Output of a DFT surrogate

Within ML-r2SCAN meta-GGA, the lanthanum gallium hafnium silicide LaGaHfSi2 (space group I-4m2, #119) is found to have an estimated energy gap of 0.00 eV.